Surrogate-model predictions

estimated HSE06 run on zinc-blende SiGe [F-43m], Pd on Si's site next to Sb on Si's site, an ordered alloy finished: binding energy (attraction positive) for Pd_Si(0) + Sb_Si(+1) → Pd_Si–Sb_Si(+1) = 0.08 eV
estimated r2SCAN run on InP [F-43m], Cd_i in charge state 0, zinc-blende finished: migration barrier = 0.86 eV
estimated HSE06 run on low quartz (SiO2), complex of one Fe atom in an interstitial position and Ag at a site normally held by Si at nearest-neighbour separation finished: binding energy (positive if they attract) (between neutral defects) = 5.83 eV
surrogate r2SCAN run on In2O3 [Ia-3], vacancy-mediated C diffusion, bixbyite, on O's site, paired with a vacancy of O, charge 0 finished: migration enthalpy = 1.92 eV
ML-predicted HSE06 run on monoclinic Ga2O3, complex of Cu on the Ga site and a Re atom occupying a Ga site finished: binding energy (positive if they attract) (Fermi level at mid-gap) = 1.35 eV
surrogate HSE06 run on 3C-SiC, 1NN complex of a single Co interstitial with an extra O atom between lattice sites (remark: shallow levels aren't counted) finished: distance of the +2/+1 level below the conduction band = 1.45 eV
surrogate r2SCAN run on Al2O3, P atom at an interstitial site with charge +3, θ-phase finished: migration barrier = 1.88 eV
surrogate HSE06 run on zinc-blende ZnSe [F-43m], complex of In in place of one Zn atom and a Fe atom at an interstitial site finished: binding energy of the complex formed via In_Zn(+1) + Fe_i(+2) → In_Zn–Fe_i(+3) = -0.81 eV
estimated r2SCAN run on HfSiO4 [I41/amd], interstitial selenium diffusion, zircon-type, charge -2 finished: migration enthalpy = 0.54 eV
surrogate HSE06 run on β-Si3N4 [P63/m], Mg on Si's site next to Se on N's site finished: binding energy (positive if they attract) (between neutral defects) = 5.7 eV
estimated HSE06 run on rutile GeO2, Zn on Ge's site next to interstitial Li (remark: shallow levels aren't counted) finished: 0/-1 level below the conduction band minimum = 2.93 eV
surrogate HSE06 run on MgO [Fm-3m], complex of Be replacing a Mg atom and Re on the Mg site finished: reaction energy gain for Be_Mg(0) + Re_Mg(+1) → Be_Mg–Re_Mg(+1) = 0.43 eV
estimated HSE06 run on YOF, substitutional B on the Y sublattice diffusing with a Y vacancy carrying total charge -3, rhombohedral finished: migration enthalpy = 2.33 eV
ML-r2SCAN run on fcc Pt, Pt-site Au with an adjacent Pt vacancy finished: long-range migration barrier = 1.44 eV
ML-HSE06 run on cubic Sc2O3, Si_O-Fe_i complex (remark: shallow levels aren't counted) finished: transition level above valence band (+2/+1) = 2.9 eV
ML-HSE06 run on germanium, complex of B at a Ge site and a Zn_Ge substitution finished: binding energy (positive if they attract) (B_Ge(-1) + Zn_Ge(-2) → B_Ge–Zn_Ge(-3)) = -0.6 eV
ML-r2SCAN run on zinc-blende GaAs, -2 state of interstitially diffusing S finished: diffusion barrier = 1.06 eV
surrogate HSE06 run on CuAu-I ordered InGaAs2 [P-4m2], vacant Ga site beside Mo replacing a Ga atom, an ordered alloy (remark: shallow levels aren't counted) finished: -1/-2 thermodynamic level (from VBM) = 0.37 eV
estimated HSE06 run on bulk hexagonal BN, Sn substituting for B and one In atom in place of a host B atom on neighbouring sites (remark: shallow levels aren't counted) finished: transition level above valence band (+1/-1) = 3.32 eV
ML-HSE06 run on monoclinic HfO2, interstitial Ru in charge state +2 finished: energy barrier for diffusion (excluding formation) = 3.69 eV
ML-r2SCAN run on tetragonal ZrO2, Be on Zr moving with a neighbouring V_Zr carrying total charge -6 finished: migration enthalpy = 2.25 eV
surrogate HSE06 run on HfZrO4 [Pc], Ge_Zr-F_i complex, an ordered alloy finished: binding energy (positive if they attract) (between neutral defects) = 0.43 eV
surrogate HSE06 run on wurtzite ZnO [P63mc], nearest-neighbor pair of Mg replacing a Zn atom and Ge in place of one Zn atom finished: binding energy (positive if they attract) (Fermi level at the conduction band's bottom) = -0.01 eV
surrogate HSE06 run on wurtzite AlN, substitutional Fe on the Al sublattice next to O at a N site finished: binding energy (Fermi level at mid-gap) = 0.6 eV